ML-r2SCAN+rVV10 predicts that a-Si₃₁.₂La₈.₃O₃₂.₁N₂₈.₅ (remark: a learned potential made the glass) has a formation energy of -2.20 eV/atom.

ML-r2SCAN+rVV10 predicts that amorphous silver-indium-sulfur (28 at.% Ag, 25 at.% In and 47 at.% S) (remark: a learned potential made the glass) has a formation energy of -0.44 eV/atom.

ML-r2SCAN+rVV10 predicts that amorphous Ta63Y37 oxide (remark: a learned potential made the glass) has a formation energy of -3.35 eV/atom.

ML-r2SCAN+rVV10 gives a-Si₂₄.₂B₁₀.₃K₁.₁O₆₄.₄ (remark: a learned potential made the glass) a formation energy of -2.85 eV/atom.

ML-r2SCAN+rVV10 gives amorphous P84H16 at 2.656 g/cm³ (remark: a learned potential made the glass) a formation energy of 0.28 eV/atom.

ML-DFT-r2SCAN predicts that cobalt-chromium-boron metallic glass (66 at.% Co, 10 at.% Cr and 24 at.% B) (remark: a learned potential made the glass) has a formation energy of 0.05 eV/atom.

ML-r2SCAN+rVV10 gives amorphous gallium-antimony-tellurium (22 at.% Ga, 8 at.% Sb and 70 at.% Te) (remark: a learned potential made the glass) a formation energy of -0.13 eV/atom.

ML-r2SCAN+rVV10 predicts that a-In₁₆.₆Sn₁₃.₈Nb₄.₉O₆₄.₇ (remark: a learned potential made the glass) has a formation energy of -1.96 eV/atom.

ML-r2SCAN+rVV10 predicts that amorphous Ag10Te86Se4 (remark: a learned potential made the glass) has a formation energy of 0.11 eV/atom.

ML-r2SCAN+rVV10 gives amorphous Ta49Te24Si15Hf12 oxide (remark: a learned potential made the glass) a formation energy of -2.66 eV/atom.

ML-r2SCAN+rVV10 gives a-In₁₅.₈Sn₁₁Al₄.₈Zr₅.₁O₆₃.₂ (remark: a learned potential made the glass) a formation energy of -2.23 eV/atom.

ML-r2SCAN+rVV10 predicts that amorphous C58Al22H14N6 at 2.709 g/cm³ (remark: a learned potential made the glass) has a formation energy of 0.15 eV/atom.

ML-r2SCAN+rVV10 predicts that a-Y₃₃.₉Hf₅.₁O₆₁ (remark: a learned potential made the glass) has a formation energy of -3.77 eV/atom.

ML-r2SCAN+rVV10 predicts that a-Zr₂₄.₃Al₁₂.₈Hf₅.₅O₁₄.₃N₄₃ (remark: a learned potential made the glass) has a formation energy of -2.05 eV/atom.

ML-r2SCAN+rVV10 predicts that amorphous La79Si13Ga8 oxide (remark: a learned potential made the glass) has a formation energy of -3.53 eV/atom.

ML-r2SCAN+rVV10 predicts that amorphous Al55Nb33Hf12 oxide (remark: a learned potential made the glass) has a formation energy of -3.14 eV/atom.

ML-DFT-r2SCAN predicts that iron-niobium-gallium-zirconium metallic glass (65 at.% Fe, 15 at.% Nb, 13 at.% Ga and 7 at.% Zr) (remark: a learned potential made the glass) has a formation energy of 0.05 eV/atom.

ML-DFT-r2SCAN predicts that cobalt-zirconium-boron metallic glass (49 at.% Co, 23 at.% Zr and 28 at.% B) (remark: a learned potential made the glass) has a formation energy of -0.22 eV/atom.

ML-r2SCAN+rVV10 gives a-Si₂₀.₁La₁₃.₂Ca₃.₃O₆₃.₄ (remark: a learned potential made the glass) a formation energy of -3.35 eV/atom.

ML-r2SCAN+rVV10 predicts that melt-quenched amorphous tungsten silicon hafnium zirconium oxide (Si/(W+Si+Hf+Zr) = 0.3, Hf/(W+Si+Hf+Zr) = 0.16, Zr/(W+Si+Hf+Zr) = 0.14) (remark: a learned potential made the glass) has a formation energy of -2.78 eV/atom.

ML-r2SCAN+rVV10 gives a-Zr₁₅.₉Bi₁₆.₂Hf₄O₆₄ (remark: a learned potential made the glass) a formation energy of -2.69 eV/atom.

ML-r2SCAN+rVV10 gives a-In₃₀.₅Ba₁₁.₉O₅₇.₆ (remark: a learned potential made the glass) a formation energy of -2.07 eV/atom.

ML-r2SCAN+rVV10 predicts that a-Zr₁₅.₈Hf₈.₄Y₅.₃Sc₅.₆O₆₄.₉ (remark: a learned potential made the glass) has a formation energy of -3.74 eV/atom.

ML-r2SCAN+rVV10 predicts that melt-quenched amorphous gallium germanium oxide (Ge/(Ga+Ge) = 0.29) (remark: a learned potential made the glass) has a formation energy of -1.90 eV/atom.